Machine-learning estimates, not calculations

Sr(111) on top of fluorite-structured NiSi2(111) / estimated r2SCAN+rVV10 (remark: this method has passed no lab check, and failed one on pairs that react) / W_sep 2.03 J m-2
Pt(111) on a LaRh(111) substrate / estimated r2SCAN+rVV10 / W_sep 3.68 J m-2
I41/amd LuVO4(110) on P4/mbm RbAlF4(100) / estimated r2SCAN+rVV10 / W_sep 0.95 J m-2
P41212 TeO2(110) on R-3m SmSI(0001) / estimated r2SCAN+rVV10 / W_sep 0.2 J m-2
YPt2(111) on a NaCl(100) substrate / estimated r2SCAN+rVV10 (remark: this method failed a lab check: work of separation) / W_sep 0.58 J m-2
WSi2(001) on a Zr(10-10) substrate / estimated r2SCAN+rVV10 / W_sep 4.48 J m-2
Ru(0001) on a Pd2Si(0001) substrate / estimated r2SCAN+rVV10 / W_sep 3.93 J m-2
ZnGeAs2(110) on a PbTe(110) substrate / estimated r2SCAN+rVV10 / W_sep 0.55 J m-2
Nb(111) on a SnSe(100) [Pnma] substrate / estimated r2SCAN+rVV10 (remark: this method failed a lab check: work of separation) / W_sep 2.66 J m-2
CoAl(110) on top of anti-CdI2-structured Ta2C(01−12) / estimated r2SCAN+rVV10 (remark: this method has passed no lab check, and failed one on pairs that react) / W_sep 3.57 J m-2
AlSb(110) on a BaMg2Bi2(0001) substrate / estimated r2SCAN+rVV10 / W_sep 0.65 J m-2
KMgH3(110) on a Ca3Ti2O7(100) substrate / estimated r2SCAN+rVV10 / W_sep 0.66 J m-2
Fm-3m InTe(110) on Im-3m Na(100) / estimated r2SCAN+rVV10 / W_sep 1.12 J m-2
Fe(110) on top of GeO2(101) (rutile type) / estimated r2SCAN+rVV10 (remark: this method failed a lab check: a work of adhesion's change between two substrates) / W_sep 2.53 J m-2
TiGe2(111) on a RbAlF4(100) substrate / estimated r2SCAN+rVV10 (remark: this method failed a lab check: work of separation) / W_sep 0.29 J m-2
P63/m Nb3Se4(11-20) on P63/mmc Hf3Al3C5(0001) / estimated r2SCAN+rVV10 / W_sep 1.49 J m-2
Mg(0001) on a Sr(10-10) substrate / estimated r2SCAN+rVV10 / W_sep 1.04 J m-2
Ti5Si3(10-10) on a Sb2S3(101) substrate / estimated r2SCAN+rVV10 (remark: this method failed a lab check: work of separation) / W_sep 3.11 J m-2
Fm-3m Co2MnSi(110) on Pnma NdGaO3(001) / estimated r2SCAN+rVV10 (remark: this method failed a lab check: work of separation) / W_sep 1.67 J m-2
Mo3Ga(110) on an AlTaO4(010) substrate / estimated r2SCAN+rVV10 (remark: this method failed a lab check: work of separation) / W_sep 1.9 J m-2
MnPd(110) on a SrTiO3(110) substrate / estimated r2SCAN+rVV10 (remark: this method failed a lab check: work of separation) / W_sep 1.34 J m-2
Fm-3m ThN(100) on P42/nmc ZrO2(101) / estimated r2SCAN+rVV10 (remark: this method failed a lab check: work of separation) / W_sep 1.54 J m-2
Fe3O4(100) on a CdGeAs2(100) substrate / estimated r2SCAN+rVV10 (remark: this method failed a lab check: work of separation) / W_sep 0.81 J m-2
P4/mmm TaRu(101) on F-43m ScPtSb(110) / estimated r2SCAN+rVV10 (remark: this method failed a lab check: work of separation) / W_sep 3.25 J m-2
BaAg5(10-10) on a ThRh3(100) substrate / estimated r2SCAN+rVV10 / W_sep 2.68 J m-2
TaSb2(001) on a MoP(0001) substrate / estimated r2SCAN+rVV10 / W_sep 4.22 J m-2
InP(111)B on a BaF2(111) substrate / estimated r2SCAN+rVV10 / W_sep 0.4 J m-2
MoN(11-20) on a BiNbO4(010) substrate / estimated r2SCAN+rVV10 (remark: this method failed a lab check: work of separation) / W_sep 1.86 J m-2
Ca3BiN(100) on a CdO(100) substrate / estimated r2SCAN+rVV10 / W_sep 1.27 J m-2
Y(0001) on top of tungsten carbide-structured MoC(10−11) / estimated r2SCAN+rVV10 (remark: this method has passed no lab check, and failed one on pairs that react) / W_sep 3.37 J m-2
Ta(110) on a HfRu(111) substrate / estimated r2SCAN+rVV10 / W_sep 4.77 J m-2
PrHg(110) on a CuAlS2(103) substrate / estimated r2SCAN+rVV10 (remark: this method failed a lab check: work of separation) / W_sep 1.65 J m-2